Surrogate-model predictions for materials that may not exist (not calculations).

When Sc3NiRu2Au3 (P-62m) is calculated with ML-r2SCAN meta-GGA, the ε″ (interband, 3 eV) is 16.7.
When Li₄RhH₅ (I4/mmm) is calculated with ML-r2SCAN meta-GGA, the ε″ (interband, 3 eV) is 2.06.
We ran ML-r2SCAN meta-GGA on Nb₆ZnSn (Cmmm) and found that its ε″ (interband, 3 eV) is 19.7.
When In14Re28Ni7Pd4C (R3m) is calculated with ML-r2SCAN meta-GGA, the ε″ (interband, 3 eV) is 19.5.